Ca8Zn3InGa12Rh16 in P-6m2; ML-r2SCAN; formation enthalpy: -0.67 eV atom⁻¹
CaVNi10 in #47; ML-r2SCAN; formation enthalpy: -0.06 eV atom⁻¹
CaBi2 in #63; ML-r2SCAN+D4; formation enthalpy: -0.60 eV atom⁻¹
La4Pt2Ga5 in #10; ML-r2SCAN; formation enthalpy: -0.81 eV atom⁻¹